ML-DFT-r2SCAN predicts that Mn4 Rh1 V5 (P4/mmm) has a volumetric mass density of 7.1 g/cc.

ML-r²SCAN+rVV10 gives Sb1 Se3 Y1 (P21/m) a volumetric mass density of 5.3 g/cc.

ML-DFT-r2SCAN gives Al2 B2 Mn4 Mo2 Zn3 (Cmmm) a volumetric mass density of 6.7 g/cc.

ML-DFT-PBEsol gives Er3 Sb2 Se1 (Immm) a volumetric mass density of 8.7 g/cc.

ML-DFT (LDA) predicts that As2 Ni3 Rh1 (C2/m) has a volumetric mass density of 10 g/cc.

ML-r²SCAN+rVV10 gives B4 Ga5 Ge4 La1 O23 (C2) a volumetric mass density of 5.3 g/cc.

ML-r²SCAN+rVV10 predicts that Dy3 O12 Sn2 Ti2 Y1 (P-1) has a volumetric mass density of 6.8 g/cc.

ML-DFT-r2SCAN gives Ba1 Cu1 S3 Y1 (P21/m) a volumetric mass density of 4.4 g/cc.

ML-DFT-r2SCAN predicts that Be1 Hf1 N2 (P3m1) has a volumetric mass density of 8.6 g/cc.

ML-r²SCAN+U gives B2NiTiO6 (R3) a volumetric mass density of 4.1 g/cc.

ML-r²SCAN+rVV10 predicts that Ag1 F6 K1 Zr1 (P312) has a volumetric mass density of 3.6 g/cc.

ML-DFT-r2SCAN predicts that TaMnNi14 (P4/mmm) has a volumetric mass density of 10 g/cc.

ML-DFT-r2SCAN predicts that Fe7 Mn2 Pd7 (Pm-3n) has a volumetric mass density of 9 g/cc.

ML-DFT-r2SCAN gives Ga1 La2 Zr1 (Cmc21) a volumetric mass density of 6.4 g/cc.

ML-r²SCAN+rVV10 gives As2 Po2 Te1 (R-3m) a volumetric mass density of 7.9 g/cc.

ML-DFT-r2SCAN gives Ir2 La6 Ni1 Ti1 (R3) a volumetric mass density of 7.3 g/cc.